ML-r2SCAN+rVV10 predicts that bilayer NiOI2 (remark: this method failed a lab check) has a work of separation of 0.274 J/m².

ML-r²SCAN predicts that a (11-20) slab of rhombohedral Zr2NiZn16 (space group R3m, no. 160) has a surface energy of 1.38 J/m².

ML-r2SCAN with HSE06 band edges gives a Fe-on-Dy substitution in monoclinic dysprosium(III) oxide (space group C2/m, no. 12) (remark: further charges may be stable; 4f levels left out) a transition level above valence band (+1/0) of 0.99 eV.

ML-r²SCAN gives a dilute Hf solute in Ag (space group Im-3m) a heat of solution from its element of 0.67 eV.

ML-r2SCAN+rVV10 gives a (20-1) slab of monoclinic Li3Sc2NpSe6 (space group C2/m, no. 12) (from the bulk band edges) an ionization potential of 3.99 eV.

ML-r²SCAN gives rhombohedral Fe2NiAl4 (space group R3m, no. 160) a plasma frequency of 2.52 eV.

ML-HSE06, on the structure from r2SCAN+U predicts that trigonal GdHfNbO6 (space group P312, no. 149) has an electronic permittivity of 4.19.

ML-r²SCAN predicts that a neutral vacant Y site in rhombohedral YMgAu4Al2 (space group R-3m, no. 166) (Y-rich) has a formation energy of 2.95 eV.

ML-r2SCAN+rVV10 with HSE06 band edges predicts that monolayer WS2 on Rh(100) (remark: this method failed a lab check) has an electron barrier of 0.96 eV.

ML-r²SCAN gives a dilute Cu dopant in body-centered cubic molybdenum a heat of solution from its element of 1.12 eV.

ML-RPBE gives the (213) surface of Y2SbO2 (space group I4/mmm) an adsorption energy of N by RPBE of 0.43 eV.

ML-r2SCAN+rVV10 with HSE06 band edges predicts that P63/mmc Hf2S(0001) on R-3m NiBr2(0001) (remark: this method failed a lab check) has an electron barrier of 1.11 eV.